Surrogate-model predictions

cubic AuZn(110) on top of α-Mg3Sb2(10-11) | estimated r2SCAN+rVV10 (remark: this method failed a lab check: work of separation) | W_sep: 1.2 J m⁻²
AlB2-type YSi2(10-10) on top of tetragonal Zr5Te4(110) | estimated r2SCAN+rVV10 | W_sep: 1.2 J m⁻²
P63/mmc Pt2B(0001) on Pm-3m CoGa(110) | estimated r2SCAN+rVV10 | W_sep: 3.43 J m⁻²
cubic TbHg(100) on top of orthorhombic HfSi(210) | estimated r2SCAN+rVV10 | W_sep: 2.67 J m⁻²
hexagonal Y5Ge3(0001) on top of B2 VTc(111) | estimated r2SCAN+rVV10 | W_sep: 3.27 J m⁻²
rhombohedral RbDyO2(10-14) on top of tetragonal CuAlS2(110) | estimated r2SCAN+rVV10 | W_sep: 0.95 J m⁻²
P63/mmc RhTe(10-10) on P63/mmc Mg(0001) | estimated r2SCAN+rVV10 | W_sep: 1.32 J m⁻²
cubic Nb3Sn(111) on top of rhombohedral Sb2Te3(0001) | estimated r2SCAN+rVV10 (remark: this method failed a lab check: work of separation) | W_sep: 2.38 J m⁻²
hexagonal Pd2Si(0001) on top of cubic LaTe(100) | estimated r2SCAN+rVV10 | W_sep: 1.84 J m⁻²
tetragonal Nb5Si3(100) on top of cubic YZn(100) | estimated r2SCAN+rVV10 | W_sep: 3.21 J m⁻²
tetragonal MnPd(001) on top of orthorhombic Si2N2O(110) | estimated r2SCAN+rVV10 (remark: this method failed a lab check: work of separation) | W_sep: 2.08 J m⁻²
fcc Th(110) on top of hexagonal ScB2(10-11) | estimated r2SCAN+rVV10 | W_sep: 2.7 J m⁻²